Rough figures, taken from calculations and perturbed at random

alpha-quartz SiO2 (P3221), single H interstitial next to the O interstitial | approximate HSE06 | binding energy (positive if they attract) (H_i(+1) + O_i(0) → H_i–O_i(+1)): 0.87 eV
ordered zinc-blende SiGe (F-43m), migration of the vanadium interstitial, charge state +2, unpaired electrons: 3 | approximate DFT (r2SCAN) | migration energy (E<sub>m</sub>) for three-dimensional transport: 1.32 eV